Machine-learning estimates, not calculations

Formula; Case; Functional; Remark; ε(4+/2+) − Ev [eV]
ZnO; Ga_O-I_O associate; ML-HSE06; shallow levels aren't counted; 0.56